According to ML-DFT (r2SCAN), the (10-10) surface of NiIr2AgSb2 (P63/mmc) has a meta-GGA (r2SCAN) adsorption energy for *S of -1.19 eV. According to ML-DFT-PBEsol, ScZn3 (Immm) has an electrical resistivity at 300 K of 19.1 micro-ohm cm. At the ML-r2SCAN+rVV10 with HSE06 band edges level, 1L PdSe$_{2}$ supported on Ir(111) (remark: this method failed a lab check) shows an n-SBH of 1.06 eV. At the ML-r2SCAN+rVV10 with HSE06 band edges level, a LaCu$_{2}$(10-11) contact to Cs$_{2}$S$_{3}$(110) (remark: this method failed a lab check) shows an n-SBH of 0.96 eV. According to ML-DFT (r2SCAN), the (20-1) surface of SnAl4O8 (C2/m) has a surface energy σ of 1.13 J/m². According to ML-r2SCAN+rVV10, a Li$_{3}$Be$_{3}$As$_{2}$P(112) slab (P4/nmm, #129) has an ionisation energy of 4.18 eV. According to ML-hybrid DFT (HSE06), a (110)-oriented surface of SrMg$_{2}$NiF$_{8}$ (strontium magnesium nickel fluoride) (Cmmm, #65) (from the bulk band edges) has an ionisation energy of 8.51 eV. At the ML-DFT (r2SCAN) level, NaNpBiO4(TeO4) (I-4) shows a m$_{e}$* of 9.3 m0.